These calculated values have been blurred a little, so none is exact

approximate hybrid DFT (HSE06) gives O on C's site next to P on C's site in C (space group Fd-3m) a transition level below conduction band (0/-1) of 2.34 eV.

approximate hybrid DFT (HSE06) predicts that the H–N complex (Hᵢ–N_O) in corundum (aluminum oxide) (remark: N_O–H_i(+4) may not be converged; the host may rearrange around N_O–H_i(+4)) has a transition level below conduction band (+4/+2) of 7.63 eV.